{"formula": "Y3In3TaS8", "sg": "R-3m", "xc": "ML-r²SCAN+rVV10", "remark": "without LO-TO splitting", "top optical phonon [cm⁻¹]": 309}
{"formula": "ScTa₃N₆", "sg": "P2₁/m, #11", "xc": "ML-r²SCANh", "remark": "without LO-TO splitting", "top optical phonon [cm⁻¹]": 840}
{"formula": "HgCd3Se4", "sg": "P-4m2", "xc": "ML-r²SCAN+rVV10", "remark": "without LO-TO splitting", "top optical phonon [cm⁻¹]": 193}
{"formula": "Nb₄Ga₂C", "sg": "Fd3̄m, #227", "xc": "ML-r2SCAN", "remark": "without LO-TO splitting", "top optical phonon [cm⁻¹]": 616}
{"formula": "Ca2MnSe3", "sg": "Pnma", "xc": "ML-r2SCAN", "remark": "without LO-TO splitting", "top optical phonon [cm⁻¹]": 261}
{"formula": "KNaSn2F6", "sg": "R3", "xc": "ML-r2SCAN", "remark": "without LO-TO splitting", "top optical phonon [cm⁻¹]": 472}
{"formula": "Mg₂SeTe", "sg": "P4̄m2, #115", "xc": "ML-r²SCAN+rVV10", "remark": "without LO-TO splitting", "top optical phonon [cm⁻¹]": 294}
{"formula": "Na₂CdSnSe₄", "sg": "I4̄2m, #121", "xc": "ML-r²SCAN+rVV10", "remark": "without LO-TO splitting", "top optical phonon [cm⁻¹]": 240}